Machine-learning estimates for real and hypothetical materials.

1. Mg/3C-SiC(100): ML-r²SCAN γ_int 1.7 J/m²
2. Y5Si3/BeTe(001): ML-r²SCAN γ_int -0.5 J/m²
3. PdPb2/GaAs(100): ML-r²SCAN γ_int 0.7 J/m²
4. Re/InAlAs2(110): ML-r²SCAN γ_int 1.5 J/m²
5. Lu/Cd2SeTe(110): ML-r²SCAN γ_int -2.4 J/m²
6. Cu2As on CdTe(110): ML-r²SCAN γ_int 0.5 J/m²
7. Dy/CdS(0001): ML-r²SCAN γ_int -4.3 J/m²
8. PdBi2/BeTe(001): ML-r²SCAN γ_int 0.6 J/m²
9. ScNi2Ga/Si(111), with interfacial Ir: ML-r²SCAN γ_int -0.6 J/m²
10. V on Ga2AsSb(001): ML-r²SCAN γ_int 0.4 J/m²
11. VNi2Ga/AlN(000-1): ML-r²SCAN γ_int 2.2 J/m²
12. LaS/Si(111): ML-r²SCAN γ_int 0.8 J/m²
13. Pt5Ga3/O-terminated diamond(100): ML-r²SCAN γ_int -1.2 J/m²
14. Ta2Si on InAs(110): ML-r²SCAN γ_int 1.4 J/m²
15. Zr5Si3/InGaAs2(001): ML-r²SCAN γ_int -0.1 J/m²
16. ZrNi2Si2/InGaP2(001): ML-r²SCAN γ_int 0.6 J/m²
17. YB12 on AlGaAs2(110): ML-r²SCAN γ_int 1.7 J/m²
18. Ni3B/Si(100): ML-r²SCAN γ_int 0.1 J/m²
19. Mg2Er/H-terminated diamond(100): ML-r²SCAN γ_int 1.1 J/m²
20. TiCu/Si(100), with interfacial Be: ML-r²SCAN γ_int -0.2 J/m²
21. Nb3Au2/H-terminated diamond(111): ML-r²SCAN γ_int 0.7 J/m²
22. Y3Si5/α-Ga2O3(11-20): ML-r²SCAN γ_int -4.2 J/m²
23. TiB/ZnSe(110): ML-r²SCAN γ_int 1.0 J/m²
24. Hf2Pd/InP(110): ML-r²SCAN γ_int -0.2 J/m²
25. Co3B/GaAs(100): ML-r²SCAN γ_int 1.8 J/m²
26. PdBi2 on InAlAs2(110): ML-r²SCAN γ_int 0.7 J/m²
27. Ni5Ga3/InGaAs2(110): ML-r²SCAN γ_int 1.0 J/m²
28. InBi/AlP(001): ML-r²SCAN γ_int 0.8 J/m²
29. PdTe2/SiGe(100): ML-r²SCAN γ_int 0.5 J/m²
30. VPt3/AlN(10-10): ML-r²SCAN γ_int 2.1 J/m²
31. Ag3Sn/AlGaN2(000-1): ML-r²SCAN γ_int 1.8 J/m²
32. ZrVSi/Si(111): ML-r²SCAN γ_int 0.7 J/m²